Task: estimate the ML-DFT-r2SCAN result for a TaV gate on a-ZrO2 (remark: a learned potential made the glass).
Answer: unrelaxed W_sep 3.86 J m⁻²

Q: What does ML-DFT-r2SCAN give for a crystalline MoTi gate on a-Al2O3, with 7 interfacial O atoms per nm² (remark: a learned potential made the glass)?
A: The unrelaxed W_sep is 2.36 J m⁻².

Q: What does ML-DFT-r2SCAN give for NiSc on amorphous HfO2 with 7 O/nm² between them (remark: a learned potential made the glass)?
A: The unrelaxed W_sep is 3.68 J m⁻².

Task: estimate the ML-DFT-r2SCAN result for MgW on amorphous Al2O3 (remark: a learned potential made the glass).
Answer: unrelaxed W_sep 1.71 J m⁻²

Q: What does ML-DFT-r2SCAN give for Cd3Zr on amorphous Al2O3 (remark: a learned potential made the glass)?
A: The unrelaxed W_sep is 0.87 J m⁻².

Task: estimate the ML-DFT-r2SCAN result for a LaTi gate on a-HfO2 (remark: a learned potential made the glass).
Answer: unrelaxed W_sep 3.21 J m⁻²

Q: What does ML-DFT-r2SCAN give for Hf3Ba on amorphous Al2O3 (remark: a learned potential made the glass)?
A: The unrelaxed W_sep is 2.21 J m⁻².

Task: estimate the ML-DFT-r2SCAN result for a crystalline Ta3HfN4 gate on a-Al2O3 (remark: a learned potential made the glass).
Answer: unrelaxed W_sep 1.04 J m⁻²